{"compound": "VCo₂Pt₉", "space_group": "P-6m2, hexagonal", "method": "ML-r²SCAN", "bulk resistivity at room temperature [μΩ cm]": 27.1}
{"compound": "Cs₂Cl", "space_group": "P-3m1, trigonal", "method": "ML-PBEsol", "bulk resistivity at room temperature [μΩ cm]": 21.8}
{"compound": "CeIr₃Ni₂", "space_group": "P6/mmm, hexagonal", "method": "ML-r²SCAN", "bulk resistivity at room temperature [μΩ cm]": 37.4}
{"compound": "Ni₂Al₃", "space_group": "P-3m1, trigonal", "method": "ML-r²SCAN", "bulk resistivity at room temperature [μΩ cm]": 5.1}
{"compound": "Sc₂Al₈FeNi", "space_group": "P4/mmm, tetragonal", "method": "ML-r²SCAN", "bulk resistivity at room temperature [μΩ cm]": 19.6}
{"compound": "Pt₈Si₃B", "space_group": "P6₃/mcm, hexagonal", "method": "ML-r²SCAN", "bulk resistivity at room temperature [μΩ cm]": 26.8}
{"compound": "La₃Pd₄Si₄", "space_group": "Immm, orthorhombic", "method": "ML-r²SCAN", "bulk resistivity at room temperature [μΩ cm]": 70}
{"compound": "Cu₂ZnGeSi₂", "space_group": "Pmm2, orthorhombic", "method": "ML-r²SCAN", "bulk resistivity at room temperature [μΩ cm]": 13.4}
{"compound": "ErMn₄Ga₂Si₂Ni₁₄", "space_group": "R-3m, rhombohedral", "method": "ML-PBEsol", "bulk resistivity at room temperature [μΩ cm]": 41.1}
{"compound": "Co2N", "space_group": "P63/mmc", "method": "ML-PBEsol + SOC", "bulk resistivity at room temperature [μΩ cm]": 45.8}
{"compound": "Y2Fe3Al", "space_group": "R-3m", "method": "ML-r²SCAN", "bulk resistivity at room temperature [μΩ cm]": 57}
{"compound": "MgRh₈", "space_group": "I4/mmm, tetragonal", "method": "ML-r²SCAN", "bulk resistivity at room temperature [μΩ cm]": 23.4}
{"compound": "LaZn₄Cu₅Au₆", "space_group": "P4/n, tetragonal", "method": "ML-r²SCAN", "bulk resistivity at room temperature [μΩ cm]": 18.8}
{"compound": "Sc₂Al₅Fe₄₂Si₅", "space_group": "Amm2, orthorhombic", "method": "ML-PBEsol", "bulk resistivity at room temperature [μΩ cm]": 62}
{"compound": "EuCd", "space_group": "P-1, triclinic", "method": "ML-PBEsol", "bulk resistivity at room temperature [μΩ cm]": 40.1}
{"compound": "CaHf2Sc6", "space_group": "Imma", "method": "ML-r²SCAN", "bulk resistivity at room temperature [μΩ cm]": 127}
{"compound": "La₂Ge₅Pt₃Au₅", "space_group": "P4₂/mmc, tetragonal", "method": "ML-r²SCAN", "bulk resistivity at room temperature [μΩ cm]": 43.6}
{"compound": "ZnGa₂", "space_group": "Imma, orthorhombic", "method": "ML-r²SCAN", "bulk resistivity at room temperature [μΩ cm]": 11.6}
{"compound": "Ca₂MgVGa₂Pd₄", "space_group": "Cmmm, orthorhombic", "method": "ML-r²SCAN", "bulk resistivity at room temperature [μΩ cm]": 48}
{"compound": "Sc₂Rh₅SiB₂", "space_group": "P4/mbm, tetragonal", "method": "ML-r²SCAN", "bulk resistivity at room temperature [μΩ cm]": 26.0}
{"compound": "YZn₄GaGe₃Ir₃", "space_group": "P-6m2, hexagonal", "method": "ML-r²SCAN", "bulk resistivity at room temperature [μΩ cm]": 32.7}
{"compound": "CaY₂Ir₂", "space_group": "P4/mbm, tetragonal", "method": "ML-r²SCAN", "bulk resistivity at room temperature [μΩ cm]": 47}
{"compound": "Mg3In", "space_group": "Pm-3m", "method": "ML-r²SCAN", "bulk resistivity at room temperature [μΩ cm]": 6.2}
{"compound": "Mn4Si3", "space_group": "I222", "method": "ML-PBEsol", "bulk resistivity at room temperature [μΩ cm]": 125}